{"compound": "tetragonal Cu₈Si₆AsP₇", "space_group": "I4̄2m", "system": "at T = 300 K", "method": "ML-DFT (r2SCAN)", "isotopically pure lattice thermal conductivity [W m-1 K-1]": 2.04}
{"compound": "(112̄)-oriented monoclinic La₂Be₂O₅ surface", "space_group": "C2/c", "method": "ML-DFT (r2SCAN)", "VBM depth below vacuum [eV]": 5.58}
{"compound": "U2Zr7C5N4", "space_group": "Immm", "method": "ML-DFT (r2SCAN)", "E_f [eV per atom]": -1.34}
{"compound": "orthorhombic Ba₆Gd₈Al₂O₂₁", "space_group": "Pma2", "system": "neutral gadolinium vacancy (V(Gd)), Gd-rich", "method": "ML-DFT (r2SCAN)", "E_f [eV]": 11.57}
{"compound": "amorphous Si₃₄.₈B₁.₉Zr₁.₅O₃₃.₉N₂₇.₈", "method": "ML-r2SCAN with HSE06's shift", "remark": "a learned potential made the glass; this method failed a lab check", "predicted optical gap E_opt from Tauc extrapolation [eV]": 4.20}
{"compound": "monoclinic Gd₂Cr₂C₃", "space_group": "C2/m", "method": "ML-DFT (r2SCAN)", "intrinsic resistivity at 300 K [μΩ cm]": 79}
{"compound": "(010)-oriented orthorhombic Sc₃Mg₂ surface", "space_group": "Cmcm", "method": "ML-DFT (r2SCAN)", "surface formation energy [J/m^2]": 1.05}
{"compound": "NaSn2IrO6", "space_group": "R3", "method": "ML-hybrid DFT (HSE06)", "predicted band gap [eV]": 1.91}